Predictions of a model fitted to DFT for materials that may not exist (not simulated directly)

With an ML model of the study of adsorption in HSE06+D4 (starting from r²SCAN's structures), we obtain for a (1 0 0)-oriented surface of C6Te (space group Pnma) a C adsorption energy (HSE06+D4) of 4.70 eV.

Calculations on the (001) surface of Zr2Ta2Cr2Ir9Au9 (space group P4/mmm) with an ML model of the study of adsorption in HSE06+D4 (starting from r²SCAN's structures) yield a H adsorption energy (HSE06+D4) of -0.08 eV.

Calculations on the (117) surface of IrZn3 (space group P4/mmm) with ML-r2SCAN yield an Ead of H using r²SCAN of -0.60 eV.

Calculations on a (10-13)-oriented surface of Ba3BiNb2O9 (space group P-3m1) with an ML model of the study of adsorption in HSE06+D4 (starting from r²SCAN's structures) yield a CO adsorption energy (HSE06+D4) of -1.04 eV.

With an ML model of the study of adsorption in HSE06+D4 (starting from r²SCAN's structures), we obtain for a (0001)-oriented surface of AgIr8Ni7 (space group P-6m2) an O adsorption energy (HSE06+D4) of 0.55 eV.

Calculations on a (3 1 -1)-oriented surface of AuBa4Pt (space group C2/c) with ML-RPBE yield a ΔE_CO* (RPBE) of -0.79 eV.

With an ML model of the study of adsorption in HSE06+D4 (starting from r²SCAN's structures), we obtain for the (001) surface of V7In (space group I4/mmm) an OH adsorption energy (HSE06+D4) of -1.95 eV.

With an ML model of the study of adsorption in HSE06+D4 (starting from r²SCAN's structures), we obtain for the (112) surface of GaNi18SnAs4 (space group I4/mcm) a NH3 adsorption energy (HSE06+D4) of -1.21 eV.

With ML-r2SCAN, we obtain for a (1 1 1)-oriented surface of Ag3DyP (space group Pm-3m) a *H2O adsorption energy ΔE from r2SCAN of -0.97 eV.

With ML-RPBE, we obtain for a (1 1 0)-oriented surface of Fe2IrMg (space group F-43m) an adsorption energy of atomic hydrogen at the GGA-RPBE level of -0.61 eV.

With an ML model of the study of adsorption in HSE06 (starting from r²SCAN's structures), we obtain for a (0 1 0)-oriented surface of AsLa2Ni8 (space group Amm2) an adsorption energy E_ads of H2O calculated with the HSE06 hybrid functional of -0.90 eV.

With ML-RPBE, we obtain for the (20-3) surface of Dy7Fe28Ni2Te31 (space group Cm) an adsorption energy of atomic hydrogen at the GGA-RPBE level of -0.33 eV.